Learned estimates of DFT results for possibly hypothetical materials (not simulated directly):

## Ca3LaSb3 (P2_13)
ML-HSEsol results
static k value: 23

## Mg2CoNb2Te8 (I4_1/a)
ML-r2SCAN+U, with HSE06's ε∞ results
static k value: 17